Machine-learning estimates, not calculations

Within ML-HSE06, Ti occupying one Hf site immediately neighbouring substitutional I on the O site in HfZrO4 (space group Pc) (an ordered alloy) is found to have a binding energy of the neutral pair of 2.35 eV.
The nearest-neighbour configuration of Y at a site normally held by Si and the Na interstitial in α-quartz SiO2 was studied in ML-HSE06, where its binding energy associated with Y_Si(+1) + Na_i(+1) → Y_Si–Na_i(+2) equals 0.02 eV.
Within ML-estimated HSE06, interstitial O adjacent to the S-on-O substitution in monoclinic Ga2O3 is found to have a binding energy (positive if they attract) (Fermi level at mid-gap) of 1.07 eV.
A nearest-neighbor pair of a P_Ga substitution and Al in place of one Ga atom in α-GaN was studied in ML-estimated HSE06, where its energy gain upon Al_Ga(0) + P_Ga(0) → Al_Ga–P_Ga(0) equals 0.1 eV.
The complex formed by selenium incorporated on the silicon sublattice and the vanadium interstitial in 4H-SiC was studied in ML-HSE (remark: shallow levels aren't counted), where its (0/+1) charge transition level below the CBM equals 0.8 eV.
Substitutional Si on the Hf site next to the Li interstitial in monoclinic HfO2 (space group P21/c) was studied in surrogate HSE06, where its complex binding energy, Si_Hf(-2) + Li_i(+1) → Si_Hf–Li_i(-1) equals 1.45 eV.
The Al monovacancy next to one Li atom in an interstitial position in θ-Al2O3 was studied in ML-predicted HSE06, where its binding energy of the complex formed via v_Al(-3) + Li_i(+1) → v_Al–Li_i(-2) equals 3.39 eV.
Within ML-predicted HSE06, the 1NN complex of substitutional Ba on the Si site with substitutional Ga on the Si site in β-Si3N4 (remark: shallow levels aren't counted) is found to have a thermodynamic charge transition level (0/-1) from the valence band of 1.15 eV.
Within ML-estimated HSE06, Ba replacing a Zr atom paired with an extra, interstitial Co atom in monoclinic ZrO2 (remark: shallow levels aren't counted) is found to have a -2/-3 level, VBM-referenced of 5.11 eV.
Within ML-HSE06, the Ni_Ge-Cu_i complex in diamond-cubic Ge (space group Fd-3m) (remark: shallow levels aren't counted) is found to have a +1/-1 charge-state transition energy above the VBM of 0.14 eV.
Within ML-HSE06, a pair made of vanadium at an interstitial site and C at an interstitial site in diamond cubic silicon is found to have a binding energy of the complex (energy released on pairing) for Fermi energy at mid-gap of 2.08 eV.
The nearest-neighbour pair of substitutional Ga on the Zn site and the Nb-on-Ga substitution in InGaZnO4 (space group P2/m) (an ordered alloy) was studied in estimated HSE06, where its binding energy (positive if they attract) (Ga_Zn(+1) + Nb_Ga(+2) → Ga_Zn–Nb_Ga(+3)) equals -0.62 eV.
Within ML-estimated HSE06, a Cl atom occupying an As site paired with S substituting for As in zinc-blende GaAs (space group F-43m) (remark: shallow levels aren't counted) is found to have a thermodynamic charge transition level (+3/+1) from the valence band of 0.61 eV.
Ga substituting for Si with In occupying one Si site as its nearest neighbour in sinoite (Si2N2O) was studied in estimated HSE06, where its Fermi-level-dependent binding energy at mid-gap equals -0.86 eV.
Al occupying one B site next to the O_N substitutional defect in h-BN (space group P63/mmc) was studied in surrogate HSE06, where its E_B (neutral) equals 2.38 eV.
A complex of a magnesium atom occupying a germanium site and titanium in place of one germanium atom in quartz-type GeO2 was studied in ML-predicted HSE06 (remark: shallow levels aren't counted), where its ε(-1/-2) referenced to the valence band edge equals 3.14 eV.
Within ML-HSE06, substitutional As on the O sublattice paired with a Ti_Sc substitution in bixbyite Sc2O3 (remark: shallow levels aren't counted) is found to have a (+6/+4) level measured from the valence band maximum of 1.09 eV.
Within estimated HSE06, C on W's site next to Zn on W's site in 2H-WSe2 (remark: shallow levels aren't counted) is found to have a -1/-2 charge-state transition energy above the VBM of 0.64 eV.
A complex of In at a C site and Sc substituting for C in C (space group Fd-3m) was studied in ML-estimated HSE06, where its binding energy associated with In_C(0) + Sc_C(0) → In_C–Sc_C(0) equals 4.86 eV.
A nearest-neighbor pair of substitutional Ge on the Al sublattice and an Ag_Al substitution in wurtzite AlN was studied in ML-estimated HSE06 (remark: shallow levels aren't counted), where its ε(0/-1) − E_V equals 1.78 eV.
A nearest-neighbor pair of a Ni_i interstitial and Al at a Ca site in fluorite CaF2 was studied in ML-predicted HSE06 (remark: shallow levels aren't counted), where its thermodynamic +3/+2 level above the valence band equals 3.16 eV.
The In vacancy adjacent to a single Cl atom replacing P in ZB InP was studied in ML-predicted HSE06, where its binding energy for all-neutral constituents equals 3.33 eV.
Within ML-HSE06, the Mg_Mo-P_Mo complex in 2H-MoS2 is found to have a charge-conserving binding energy for Mg_Mo(-2) + P_Mo(-1) → Mg_Mo–P_Mo(-3) of -0.16 eV.
Substitutional Mo on the Si sublattice beside Mg in place of one Zr atom in zircon-type ZrSiO4 was studied in ML-predicted HSE06, where its Fermi-level-dependent binding energy at the valence band's top equals 0.04 eV.